Estimated by a model fitted to DFT

[ML-r²SCAN+rVV10] cubic Laves phase PrPt₂(110) on perovskite YCrO₃(100) (remark: this method failed a lab check: work of separation): work of separation W_sep = 2.52 J/m^2
[ML-r²SCAN+rVV10] C40 NbGe₂(101̄0) on γ′-Cu₃Al(100): work of separation W_sep = 2.44 J/m^2
[ML-r²SCAN+rVV10] AuCu3-type TmIn₃(110) on fcc Cu(110): work of separation W_sep = 2.58 J/m^2
[ML-r²SCAN+rVV10] cubic ZnS(100) on scheelite CaWO₄(001): work of separation W_sep = 0.84 J/m^2
[ML-r²SCAN+rVV10] P63/mmc Tb(10-10) on P63/mmc AlTi4N3(0001): work of separation W_sep = 2.93 J/m^2
[ML-r²SCAN+rVV10] orthorhombic W₂C(111) on orthorhombic Ti₉Se₂(010): work of separation W_sep = 3.87 J/m^2
[ML-r²SCAN+rVV10] fcc Au(111) on tetragonal CuGaS₂(110) (remark: this method failed a lab check: work of separation): work of separation W_sep = 0.9 J/m^2
[ML-r²SCAN+rVV10] cubic V₃Sb(110) on zircon-type CaCrO₄(101) (remark: this method failed a lab check: work of separation): work of separation W_sep = 2.9 J/m^2
[ML-r²SCAN+rVV10] hexagonal Ti₂AlC(0001) on tetragonal CdZnTe₂(100) [zincblende (110)] (remark: this method failed a lab check: work of separation): work of separation W_sep = 2.37 J/m^2
[ML-r²SCAN+rVV10] fcc Au(110) on monoclinic TaSe₃(001): work of separation W_sep = 1.08 J/m^2
[ML-r²SCAN+rVV10] L12 Ni₃Si(110) on tetragonal Sr₃Ti₂O₇(001) (remark: this method failed a lab check: work of separation): work of separation W_sep = 1.5 J/m^2
[ML-r²SCAN+rVV10] Pa-3 PdAs2(100) on Pm-3m ScAl3(100): work of separation W_sep = 2.21 J/m^2
[ML-r²SCAN+rVV10] P4/nmm BaHCl(101) on C2/m Y2Si2O7(110): work of separation W_sep = 0.71 J/m^2
[ML-r²SCAN+rVV10] trigonal HfTe₂(0001) on monoclinic Te₂O₅(101̄) (remark: this method failed a lab check: work of separation): work of separation W_sep = 0.22 J/m^2
[ML-r²SCAN+rVV10] rhombohedral Bi₂Se₃(0001) on rhombohedral RbHoS₂(0001): work of separation W_sep = 0.25 J/m^2
[ML-r²SCAN+rVV10] P3121 BaZnO2(10-12) on Fm-3m PbS(100): work of separation W_sep = 1.1 J/m^2